Surrogate-model predictions

| formula | system | theory | remark | ε(+3/+1) − E_V [eV] |
|---|---|---|---|---|
| monoclinic HfO2 | P substituting for O beside Be replacing a Hf atom | ML-predicted HSE06 | shallow levels aren't counted | 2.59 |